| Formula | Space group | System | Functional | Remark | Trap level Et − Ev (0/−1) [eV] |
|---|---|---|---|---|---|
| potassium copper telluride (KCu3Te2) | C2/m | copper vacancy (VCu) | ML-HSE06 hybrid DFT | further charges may be stable | 0.04 |
| zinc beryllium selenide (Zn3BeSe4) | I-42m | nickel substitutional on zinc (NiZn) | ML-r2SCAN with HSE06 band edges | further charges may be stable | 1.89 |
| lithium magnesium bromide (Li2MgBr4) | Cmmm | tellurium substitutional on bromine (TeBr) | ML-r2SCAN with HSE06 band edges | further charges may be stable | 2.26 |
| CoGeTe | Pbca | nitrogen substitutional on tellurium (NTe) | ML-r2SCAN with HSE06 band edges | further charges may be stable | 0.34 |